Estimated by a model fitted to DFT

ML-predicted r2SCAN predicts that vacancy-mediated Ru diffusion in SiC (space group F-43m) (3C, on Si's site, paired with a vacancy of Si, charge -2) has a kinetic barrier to long-range diffusion of 3.98 eV.
ML-HSE06 gives the Hf_O-Lu_Hf complex in HfO2 (space group Pca21) a defect-pair binding energy for Hf_O(+4) + Lu_Hf(-1) → Hf_O–Lu_Hf(+3) of 1.1 eV.
estimated HSE06 predicts that Ag on Si's site next to Zn on Si's site in c-Si has a neutral binding energy of 1.8 eV.